Machine-learning estimates, not calculations

| crystal | functional | remark | work of interfacial separation [J/m2] |
|---|---|---|---|
| SnF$_3$(110) (Fm$\bar{3}$m) deposited on AgInSe$_2$(110) (I$\bar{4}$2d) | surrogate r²SCAN+rVV10 | - | 0.3 |
| LaGa$_2$(10$\bar{1}$2) (P6/mmm) deposited on V(110) (Im$\bar{3}$m) | surrogate r²SCAN+rVV10 | - | 3.2 |
| Sc$_3$InN(110) (Pm$\bar{3}$m) deposited on AgAlO$_2$(10$\bar{1}$0) (P6$_3$/mmc) | surrogate r²SCAN+rVV10 | this method failed a lab check: work of separation | 2.7 |